According to ML-HSE06 hybrid DFT, amorphous As31Ge15Si12Te33Se9 (remark: a learned potential made the glass) has an estimated electronic band gap ignoring tail states of 1.57 eV.
At the ML-r2SCAN meta-GGA level, glassy Si0.46Al0.29Sr0.22Ti0.03O0.922N0.475 (remark: a learned potential made the glass) shows an estimated band gap including tail states of 2.87 eV.
At the ML-HSE06 hybrid DFT level, glassy Si0.81Y0.19O1.117N0.526 (remark: a learned potential made the glass) shows an estimated band gap including tail states of 4.59 eV.
At the ML-HSE06 hybrid DFT level, amorphous Al64Si36 oxynitride with 24% N (remark: a learned potential made the glass) shows an estimated band gap including tail states of 4.41 eV.
At the ML-r²SCAN+D3 level, amorphous Ge12Te88 (remark: a learned potential made the glass) shows an estimated electronic band gap ignoring tail states of 0.89 eV.
According to ML-HSE06 hybrid DFT, glassy Si17Se52Sb31 (remark: a learned potential made the glass) has an estimated electronic band gap ignoring tail states of 2.07 eV.
At the ML-r2SCAN meta-GGA level, glassy Si0.71Sr0.29O1.286N0.282 (remark: a learned potential made the glass) shows an estimated band gap including tail states of 3.55 eV.
According to ML-r2SCAN meta-GGA, amorphous Si47Y33Ta20 oxynitride with 27% N (remark: a learned potential made the glass) has an estimated band gap including tail states of 3.03 eV.
At the ML-HSE06 hybrid DFT level, amorphous Si78Sr15Mg7 oxynitride with 14% N (remark: a learned potential made the glass) shows an estimated band gap including tail states of 4.70 eV.
According to ML-HSE06 hybrid DFT, glassy Y0.57Si0.43O1.226N0.326 (remark: a learned potential made the glass) has an estimated band gap including tail states of 4.46 eV.
At the ML-r2SCAN meta-GGA level, glassy 51.2SrO-17.3Ta2O5-29.8SiO2-1.8La2O3 (mol%) (remark: a learned potential made the glass) shows an estimated band gap including tail states of 4.10 eV.
At the ML-r²SCAN+D3 level, glassy Ge12Ga17As4Se35Te32 (remark: a learned potential made the glass) shows an estimated electronic band gap ignoring tail states of 1.24 eV.
According to ML-HSE06 hybrid DFT, glassy Si0.68Al0.19Ta0.13O1.798N0.115 (remark: a learned potential made the glass) has an estimated band gap including tail states of 4.43 eV.
According to ML-HSE06 hybrid DFT, glassy Sb19Ge22Si6S53 (remark: a learned potential made the glass) has an estimated electronic band gap ignoring tail states of 2.18 eV.
At the ML-r²SCAN+D3 level, glassy Ge30As33Se37 (remark: a learned potential made the glass) shows an estimated electronic band gap ignoring tail states of 1.38 eV.
At the ML-HSE06 hybrid DFT level, glassy Si34Sb7Te45S14 (remark: a learned potential made the glass) shows an estimated electronic band gap ignoring tail states of 1.95 eV.
According to ML-r2SCAN meta-GGA, glassy 74.2SiO2-15.1Sc2O3-8.8Al2O3-1.9Y2O3 (mol%) (remark: a learned potential made the glass) has an estimated band gap including tail states of 4.36 eV.
At the ML-r2SCAN meta-GGA level, amorphous Mg72Al19As9 oxide (remark: a learned potential made the glass) shows an estimated band gap including tail states of 3.42 eV.
At the ML-r2SCAN meta-GGA level, glassy Si0.58Sc0.42O0.895N0.597 (remark: a learned potential made the glass) shows an estimated band gap including tail states of 3.08 eV.
At the ML-HSE06 hybrid DFT level, glassy 68.4SiO2-31.6Ta2O5 (mol%) (remark: a learned potential made the glass) shows an estimated band gap including tail states of 5.10 eV.
At the ML-HSE06 hybrid DFT level, amorphous Sc48Ga32Y20 oxynitride with 5% N (remark: a learned potential made the glass) shows an estimated band gap including tail states of 4.36 eV.
According to ML-HSE06 hybrid DFT, glassy Si0.42Ca0.38La0.2O1.05N0.314 (remark: a learned potential made the glass) has an estimated band gap including tail states of 4.06 eV.
At the ML-r2SCAN meta-GGA level, glassy Si0.49Al0.28Y0.23O1.205N0.36 (remark: a learned potential made the glass) shows an estimated band gap including tail states of 3.67 eV.
At the ML-HSE06 hybrid DFT level, glassy Ge26Si25Ga13S36 (remark: a learned potential made the glass) shows an estimated electronic band gap ignoring tail states of 1.98 eV.